Estimates from a network trained on simulations for real and hypothetical materials

ML-r2SCAN meta-GGA run on Y2Pt5Cu2Sb (#127) finished: maximum plasma frequency = 4.3 eV
ML-r2SCAN+rVV10 run on Bi4Sb3Pb2 (R-3m) finished: maximum plasma frequency = 3.8 eV
ML-r2SCAN meta-GGA run on La2HfN3 (#164) finished: maximum plasma frequency = 4.3 eV
ML-r2SCAN+rVV10 run on La6Y2CoNi3Ge16 (#143) finished: maximum plasma frequency = 3.1 eV
ML-r2SCAN meta-GGA run on CoY2Si2 (#139) finished: maximum plasma frequency = 2.7 eV
ML-r2SCAN meta-GGA run on EuPtAs2 (Cmcm) finished: maximum plasma frequency = 4.4 eV
ML-r2SCAN meta-GGA run on La6GdDy2Sc3Ta4C4 (#123) finished: maximum plasma frequency = 2.8 eV
ML-r2SCAN meta-GGA run on V2RhPt (P4/mmm) finished: maximum plasma frequency = 5.8 eV
ML-r2SCAN meta-GGA run on La2Y4RhAu (#111) finished: maximum plasma frequency = 2.5 eV
ML-r2SCAN meta-GGA run on MoVCP (#186) finished: maximum plasma frequency = 4.2 eV
ML-r2SCAN+rVV10 run on BaPr3Cu4 (R-3m) finished: maximum plasma frequency = 4.1 eV
ML-r2SCAN meta-GGA run on Ta2NiB2 (#13) finished: maximum plasma frequency = 3.7 eV